Surrogate-model predictions

We ran ML-estimated r2SCAN+rVV10 on P63/mmc PtSb (10-10) on a Pnma Sb2Se3 (100) substrate (remark: this method failed a lab check: work of separation) and found that its work of separation is 0.3 J m⁻².
We ran ML-estimated r2SCAN+rVV10 on Cmcm ZrSi2 (001) on a Fm-3m SrO (100) substrate (remark: this method failed a lab check: work of separation) and found that its work of separation is 1.2 J m⁻².
When P6/mmm YCu5 (0001) on a P6/mmm BaAg5 (0001) substrate is calculated with ML-estimated r2SCAN+rVV10, the work of separation is 2.5 J m⁻².
We ran ML-estimated r2SCAN+rVV10 on Fm-3m Al (111) on a Cmcm VB (001) substrate and found that its work of separation is 3.8 J m⁻².
We ran ML-estimated r2SCAN+rVV10 on Fm-3m Cu (100) on an I4/mmm Y2BiO2 (001) substrate and found that its work of separation is 2.6 J m⁻².
When P-6m2 TaN (11-20) on a P-3m1 Ba5Ta4O15 (0001) substrate is calculated with ML-estimated r2SCAN+rVV10 (remark: this method failed a lab check: work of separation), the work of separation is 2 J m⁻².
We ran ML-estimated r2SCAN+rVV10 on Pm-3m TiRu(111) on Pbam Y4C5(110) and found that its work of separation is 3.1 J m⁻².
When P63/mmc Ti2GaC (0001) on a P21212 Pd7Se4 (110) substrate is calculated with ML-estimated r2SCAN+rVV10, the work of separation is 4.4 J m⁻².